Output of a DFT surrogate for known or invented materials:

potassium metaantimonate/calcium stannate heterojunction, coherently strained to (001)-oriented NaSbO3 by an ML model of a dielectric-dependent hybrid+SOC (remark: this method failed a lab check) => conduction band offset ΔE_c (positive if lower in the first layer) 3.33 eV
Na2MgZrMo2O8 (Pmn21) by ML-r2SCAN+U => electron effective mass m* 2.31 m₀
HfGeTi2O8(100) surface (I-4m2, no. 119), from the bulk band edges by ML-r²SCAN => ionisation energy 7.80 eV
AlSb on amorphous ZrO2 with 2 O/nm² between them by ML-r²SCAN (remark: a learned potential made the glass; this method failed a lab check) => effective work function (EWF) 3.71 eV
TaIr/indium phosphide (110) by ML-r²SCAN => energy per unit interface area 0.96 J/m2
Y6C4Sb (Cmcm) by ML-r²SCAN => estimated E_gap 0.00 eV
Nb3Ge5 (I-42m, no. 121) by ML-r²SCAN => compression modulus 154 GPa
Zr5Te4/beryllium telluride (001) by ML-r2SCAN with HSE06 band edges (remark: this method failed a lab check) => electron barrier height 1.68 eV
antifluorite diiridium phosphide(110) surface by ML-r²SCAN => surface formation energy 2.12 J/m2
BiNbF10 (P-1) by ML-HSE => estimated E_gap 5.02 eV
CaCuNi5O7 (Cmcm, no. 63) by ML-r²SCAN => compression modulus 186 GPa
two-layer ThSe3 slab by ML-r2SCAN+rVV10 (remark: this method failed a lab check) => ideal work of separation 0.277 J/m2